Estimated by a model fitted to DFT

Task: estimate the ML-DFT-HSE06 result for Al on La's site next to In on La's site in hexagonal La2O3 (space group P-3m1) (remark: shallow levels aren't counted).
Answer: donor level (+/0) above E$_v$ 0.66 eV